Machine-learning estimates, not calculations

With estimated r2SCAN, we obtain for Cr migration by the interstitial mechanism in LaAlO3 (space group R-3c) (rhombohedral, charge +3) a migration barrier of 2.14 eV.
Calculations on the nearest-neighbour pair of Co on the Si sublattice and N occupying one Si site in diamond cubic Si (space group Fd-3m) with ML-HSE06 yield a binding energy with pair and constituents neutral of 1.51 eV.
Calculations on vacancy-mediated C_O (V_O partner) with charge 0 in Sc2O3 (bixbyite) with ML-predicted r2SCAN yield a rate-limiting migration barrier of 2.05 eV.
With estimated HSE06, we obtain for La replacing a W atom paired with the W vacancy in 2H-WSe2 (space group P63/mmc) an association energy for La_W(-1) + v_W(0) → La_W–v_W(-1) of 1.98 eV.
Calculations on the C_O-Cr_i pair in Si2N2O (space group Cmc21) with ML-HSE06 yield a binding energy of the pair in charge state -2 of 0.94 eV.
With ML-estimated r2SCAN, we obtain for the Pd interstitial carrying total charge 0 in TiO2 (space group P42/mnm) (rutile) a rate-limiting migration barrier of 0.66 eV.
With ML-estimated HSE06, we obtain for Mn at an interstitial site and Be on the Si sublattice side by side in zinc-blende SiGe (space group F-43m) (an ordered alloy) (remark: shallow levels aren't counted) a transition level below conduction band (0/-1) of 0.23 eV.
Calculations on an interstitial O atom in the first coordination shell of C on the O sublattice in β-Ga2O3 (space group C2/m) with surrogate HSE06 (remark: shallow levels aren't counted) yield a +4/+2 charge-state transition energy above the VBM of 1.8 eV.
With ML-predicted HSE06, we obtain for a single Nb atom replacing Al in the first coordination shell of Cl on the N sublattice in wurtzite AlN (remark: shallow levels aren't counted) a location of ε(+1/0) above the valence band edge of 4.24 eV.
With ML-HSE06, we obtain for a nearest-neighbor pair of substitutional P on the Ga sublattice and O in place of one As atom in zinc-blende GaAs a binding energy (positive if they attract) (between neutral defects) of 1.55 eV.
Calculations on Si migration by the interstitial mechanism in GaSb (space group F-43m) (zinc-blende, charge -2) with ML-predicted HSE06 yield a long-range migration barrier of 0.92 eV.
With ML-predicted HSE06, we obtain for a Fe_i interstitial beside O substituting for Hf in monoclinic HfO2 a binding energy (positive if they attract) (O_Hf(-4) + Fe_i(0) → O_Hf–Fe_i(-4)) of 2.16 eV.
Calculations on Ge occupying one Sn site immediately neighbouring substitutional Si on the Sn site in rutile SnO2 (space group P42/mnm) with surrogate HSE06 yield a binding energy (positive if they attract) (Fermi level at the conduction band's bottom) of 0.06 eV.
Calculations on an Al_Hf substitution next to a C atom occupying a Hf site in hafnon, HfSiO4 with ML-predicted HSE06 yield a defect-pair binding energy for Al_Hf(0) + C_Hf(+2) → Al_Hf–C_Hf(+2) of 0.9 eV.
Calculations on Ti substituting for Hf directly beside substitutional Be on the Zr site in HfZrO4 (space group Pc) (an ordered alloy) with surrogate HSE06 (remark: shallow levels aren't counted) yield a +1/0 level relative to the VBM of 0.86 eV.
Calculations on an As_In substitution next to Ca in place of one In atom in zinc-blende InP (space group F-43m) with surrogate HSE06 (remark: shallow levels aren't counted) yield a 0/-1 ionization level above the VBM of 1.16 eV.
Calculations on Fe on In's site next to a vacancy of In in CuAu-I ordered InGaAs2 (space group P-4m2) (an ordered alloy) with ML-predicted HSE06 (remark: shallow levels aren't counted) yield a 0/-1 charge-state transition energy above the VBM of 0.16 eV.
With ML-r2SCAN, we obtain for O substituting Ir and migrating via a Ir vacancy in Ir (space group Fm-3m) (fcc) a rate-limiting migration barrier of 1.53 eV.
Calculations on Lu on the Zr site next to substitutional W on the Zr sublattice in monoclinic ZrO2 with ML-predicted HSE06 yield a binding energy associated with Lu_Zr(-1) + W_Zr(-1) → Lu_Zr–W_Zr(-2) of -0.14 eV.
Calculations on Fe in interstitial configuration in the 0 charge state in bixbyite In2O3 with estimated HSE06 yield a diffusion barrier of 0.8 eV.
Calculations on W on the Si site paired with a Si vacancy carrying total charge -2 in SiC (3C) with ML-HSE06 yield a migration barrier of 4.31 eV.
With estimated r2SCAN, we obtain for the +2 state of interstitial Ca in orthorhombic YF3 a rate-limiting migration barrier of 1.59 eV.
With ML-estimated HSE06, we obtain for La on Al's site next to interstitial Mn in sapphire (Al2O3) an energy lowering upon pairing, La_Al(+1) + Mn_i(+3) → La_Al–Mn_i(+4) of 0.18 eV.
With estimated HSE06, we obtain for a complex of a Na_Ga substitution and a Zr_Zn substitution in InGaZnO4 (space group P2/m) (an ordered alloy) (remark: shallow levels aren't counted) a ε(+2/+1) referenced to the valence band edge of 0.18 eV.
Calculations on a Cu interstitial beside B replacing a Si atom in α-quartz SiO2 with surrogate HSE06 yield a complex binding energy, B_Si(-1) + Cu_i(-1) → B_Si–Cu_i(-2) of -0.35 eV.
With surrogate HSE06, we obtain for the +2 state of mobile interstitial Zr in CaF2 (space group Fm-3m) (fluorite-type) a diffusion barrier of 2.34 eV.
Calculations on a Zr_La substitution beside boron substituting for lanthanum in A-type La2O3 with ML-predicted HSE06 (remark: shallow levels aren't counted) yield a +4/+3 thermodynamic level below the CBM of 5.2 eV.
With ML-HSE06, we obtain for the In_Ga-O_P complex in zinc-blende GaP (space group F-43m) a binding energy at E_F = the conduction band's bottom of 0.63 eV.
Calculations on Ga on Al's site next to Li on Al's site in zinc-blende AlAs with ML-HSE06 yield a binding energy with the Fermi level at mid-gap of -0.01 eV.
Calculations on C on O's site next to Sn on Y's site in cubic Y2O3 (space group Ia-3) with ML-estimated HSE06 yield a binding energy of the neutral pair of 3.1 eV.
Calculations on the H interstitial directly beside a single Y atom replacing Zn in zinc-blende ZnS with ML-HSE06 yield a binding energy (positive if they attract) (Fermi level at mid-gap) of 0.07 eV.
With ML-estimated r2SCAN, we obtain for Sc on the Cd site paired with a Cd vacancy [-1] in zinc-blende CdTe a migration barrier of 1.47 eV.